Within ML-r2SCAN, Si4O9 (001) (C2/m, no. 12) is found to have a specific surface energy of 0.2 J m-2. The neutral point defect V_Ta in ScTaCo2Sb2 (I-42d, no. 122) (Ta-rich chemical potentials) was studied in ML-r2SCAN, where its E_form equals 3.7 eV. The (210) surface of Li3TlTiTe4 (Pnma) was studied in ML-r²SCAN+rVV10, where its specific surface energy equals 0.3 J m-2. Ba2InTaS6 (P21/c, no. 14) was studied in ML-r2SCAN, where its hole effective mass mh* equals 1.5 m₀. a film of LaC2 on InGaAs2(110) was studied in ML-r2SCAN, where its specific interfacial energy equals -0.4 J m-2. Within ML-r2SCAN, a (31-1) slab of samarium stannate (Sm2Sn2O7) (C2/m, no. 12) is found to have a specific surface energy of 1.0 J m-2. sodium thioarsenite (Na3AsS3) (P213, no. 198) (temperature: 300 K) was studied in ML-r²SCAN+rVV10, where its phonon thermal conductivity of the isotopically pure crystal equals 0.7 W m-1 K-1. Within ML-PBEsol, LiNiPd2 (P4/mmm, no. 123) is found to have an enthalpy of formation of -0.1 eV atom⁻¹.